Machine-learning estimates, not calculations

1. Pd(001) coating on N-terminated Ta₂N(0001) (ε-Fe2N structure): ML-estimated r²SCAN+rVV10 (remark: this method has passed no lab check, and failed one on pairs that react) ideal work of separation 2.66 J m-2
2. YAlO₃(100) (Pnma) covered by ZrGe₂(010) (Cmcm): ML-estimated r²SCAN+rVV10 (remark: this method failed a lab check: work of separation) ideal work of separation 1.52 J m-2